Q: What does ML-r2SCAN+rVV10 give for amorphous Se45S55 (at.%) (remark: a learned potential made the glass)?
A: The formation energy is 0.10 eV/atom.

Q: What does ML-r2SCAN+rVV10 give for amorphous (BaO)0.75(SiO2)0.15(CaO)0.1 (remark: a learned potential made the glass)?
A: The formation energy is -3.01 eV/atom.

Q: What does ML-r2SCAN+rVV10 give for amorphous Se36Al33Mg31 oxynitride with 30% N (remark: a learned potential made the glass)?
A: The formation energy is -1.99 eV/atom.

Task: estimate the ML-r2SCAN+rVV10 result for amorphous (GeO2)0.538(SiO2)0.447(Al2O3)0.015 (remark: a learned potential made the glass).
Answer: formation energy -2.30 eV/atom

Q: What does ML-r2SCAN+rVV10 give for amorphous Ti70Hf25Ba5 oxide (remark: a learned potential made the glass)?
A: The formation energy is -3.44 eV/atom.

Q: What does ML-r2SCAN+rVV10 give for amorphous Al37B33Si30 oxide (remark: a learned potential made the glass)?
A: The formation energy is -2.88 eV/atom.

Task: estimate the ML-r2SCAN+rVV10 result for amorphous Sb48P10Te26Se16 (at.%) (remark: a learned potential made the glass).
Answer: formation energy 0.01 eV/atom

Task: estimate the ML-r2SCAN+rVV10 result for amorphous Al90W5Nb5 oxide (remark: a learned potential made the glass).
Answer: formation energy -3.12 eV/atom

Q: What does ML-r2SCAN+rVV10 give for amorphous Hf84Sr16 oxynitride with 41% N (remark: a learned potential made the glass)?
A: The formation energy is -2.83 eV/atom.

Q: What does ML-r2SCAN+rVV10 give for amorphous (HfO2)0.75(Y2O3)0.156(La2O3)0.094 (remark: a learned potential made the glass)?
A: The formation energy is -3.77 eV/atom.

Q: What does ML-DFT-r2SCAN give for amorphous Al60Nb11P29 (remark: a learned potential made the glass)?
A: The formation energy is -0.27 eV/atom.

Q: What does ML-r2SCAN+rVV10 give for amorphous Hf48Y30Al12Ta10 oxide (remark: a learned potential made the glass)?
A: The formation energy is -3.66 eV/atom.

Task: estimate the ML-DFT-r2SCAN result for amorphous Zr60Hf18Si12Ti10 (remark: a learned potential made the glass).
Answer: formation energy -0.11 eV/atom

Task: estimate the ML-r2SCAN+rVV10 result for amorphous As60Te40 (remark: a learned potential made the glass).
Answer: formation energy 0.13 eV/atom

Task: estimate the ML-r2SCAN+rVV10 result for amorphous In60Ga16Sn14Zn10 oxide (remark: a learned potential made the glass).
Answer: formation energy -1.79 eV/atom

Task: estimate the ML-r2SCAN+rVV10 result for amorphous Ge19Sb10Te71 (at.%) (remark: a learned potential made the glass).
Answer: formation energy 0.06 eV/atom

Task: estimate the ML-r2SCAN+rVV10 result for amorphous (Al2O3)0.422(K2O)0.413(BaO)0.165 (remark: a learned potential made the glass).
Answer: formation energy -2.78 eV/atom

Q: What does ML-r2SCAN+rVV10 give for amorphous Ni70Mg30 oxide (remark: a learned potential made the glass)?
A: The formation energy is -1.86 eV/atom.

Task: estimate the ML-r2SCAN+rVV10 result for amorphous Al56Mg36Si8 oxide (remark: a learned potential made the glass).
Answer: formation energy -3.12 eV/atom

Task: estimate the ML-r2SCAN+rVV10 result for amorphous Ga20Nb18Si50Te12 (at.%) (remark: a learned potential made the glass).
Answer: formation energy 0.02 eV/atom

Q: What does ML-r2SCAN+rVV10 give for amorphous Ge20Sb7Se73 (at.%) (remark: a learned potential made the glass)?
A: The formation energy is -0.14 eV/atom.

Q: What does ML-r2SCAN+rVV10 give for amorphous C61H16Si10O13 at 2.348 g/cm³ (remark: a learned potential made the glass)?
A: The formation energy is -0.21 eV/atom.

Q: What does ML-r2SCAN+rVV10 give for amorphous (SiO2)0.564(TiO2)0.372(Sc2O3)0.064 (remark: a learned potential made the glass)?
A: The formation energy is -3.15 eV/atom.

Task: estimate the ML-DFT-r2SCAN result for Zr50Nb27Mo5B18 glass (at.%) (remark: a learned potential made the glass).
Answer: formation energy -0.04 eV/atom

Q: What does ML-r2SCAN+rVV10 give for amorphous Ga73Zr19Nb8 oxide (remark: a learned potential made the glass)?
A: The formation energy is -2.43 eV/atom.

Task: estimate the ML-DFT-r2SCAN result for amorphous Ta68Ni32 (remark: a learned potential made the glass).
Answer: formation energy 0.01 eV/atom

Task: estimate the ML-r2SCAN+rVV10 result for amorphous Ag8Si17Se44S31 (at.%) (remark: a learned potential made the glass).
Answer: formation energy -0.21 eV/atom

Q: What does ML-r2SCAN+rVV10 give for amorphous (Nb2O5)0.6(Al2O3)0.4 (remark: a learned potential made the glass)?
A: The formation energy is -2.96 eV/atom.

Task: estimate the ML-r2SCAN+rVV10 result for amorphous Ge37As17Te46 (remark: a learned potential made the glass).
Answer: formation energy 0.08 eV/atom

Q: What does ML-r2SCAN+rVV10 give for amorphous (MgO)0.492(SiO2)0.482(Y2O3)0.026 (remark: a learned potential made the glass)?
A: The formation energy is -3.04 eV/atom.

Task: estimate the ML-r2SCAN+rVV10 result for amorphous (In2O3)0.29(ZnO)0.516(HfO2)0.194 (remark: a learned potential made the glass).
Answer: formation energy -2.05 eV/atom

Q: What does ML-r2SCAN+rVV10 give for amorphous Al0.45Hf0.35Zr0.2O0.66N0.74 (remark: a learned potential made the glass)?
A: The formation energy is -2.41 eV/atom.